{"compound": "MgTi4Si8Sn3", "space_group": "P4/mmm", "method": "ML-r²SCAN", "formation energy with spin-orbit coupling [eV/atom]": -0.25}
{"compound": "Ag7S6Cl31", "space_group": "P1", "method": "ML-r²SCAN", "formation energy with spin-orbit coupling [eV/atom]": -0.49}